ML-r2SCAN+rVV10 predicts that P63/mmc Ti(0001) on I41/amd YSi2(001) (remark: this method failed a lab check) has a work of separation per unit area of 3.88 J m⁻².

ML-r2SCAN+rVV10 with HSE06 band edges predicts that Ca4P2O(101)/CoAl2O4(100) has a VBO (Ca4P2O − CoAl2O4) of 1.89 eV.

ML-DFT-r2SCAN predicts that orthorhombic Ir2BAs4Te (010) (Pnnm, #58) has an E_vac − E_F of 4.89 eV.

ML-r2SCAN+rVV10 with HSE06 band edges gives the YAlO3(100)–Co(0001) interface an n-type Schottky barrier of 3.26 eV.

ML-DFT-r2SCAN predicts that tetragonal ThMgPb (I4/mmm, #139) has a Drude plasma energy ħΩ_p of 2.70 eV.

ML-DFT-r2SCAN predicts that monoclinic BiY3O6 (C2, #5) has an ε_∞ of 4.35.

ML-DFT-r2SCAN predicts that a neutral N vacancy in V2NSi (P63/mmc) (N-rich) has a defect formation energy of 2.59 eV.

ML-r2SCAN+rVV10 with HSE06 band edges gives I4/mcm Cr5B3(112) on I-42d AgInS2(110) (remark: this method failed a lab check) an n-type Schottky barrier of -0.02 eV.

ML-r2SCAN+rVV10 with HSE06 band edges gives P42/mnm MgF2(110) on R3m InSe(0001) a VBO (MgF2 − InSe) of -5.69 eV.

ML-r2SCAN+rVV10 predicts that orthorhombic NaBaAsO4 (001) (Pnma, #62) has an ionisation energy of 5.28 eV.

ML-DFT-r2SCAN predicts that the largely disordered Pt3La–Al2O3 interface, with 7 O/nm² at the interface (remark: a learned potential made the glass; this method failed a lab check) has a Φ_m,eff of 5.04 eV.

ML-r2SCAN with HSE06 band edges gives a film of W2B on c-BN(110) (remark: this method failed a lab check) an n-type Schottky barrier of 2.98 eV.

ML-DFT-r2SCAN predicts that tetragonal ZrTaN (101) (I4/mmm, #139) has an E_vac − E_F of 3.36 eV.

ML-r2SCAN with HSE06 band edges gives a F substitutional on O (F_O) in orthorhombic Ca5Ga6O14 (Cmc2_1, #36) (under the most favorable growth conditions for the defect) (remark: further charges may be stable) a defect formation energy E^f for a mid-gap Fermi level of -0.11 eV.

ML-r2SCAN+rVV10 with HSE06 band edges predicts that BeSiN2(010) contacted by FeNi3(110) (remark: this method failed a lab check) has an n-type Schottky barrier of 3.61 eV.

ML-BEEF-vdW, on RPBE's structures predicts that orthorhombic Y14Ga2Ge14IrPb7Se21 (010) (Cmcm, #63) has a BEEF-vdW oxygen adsorption energy E_ads of 0.75 eV.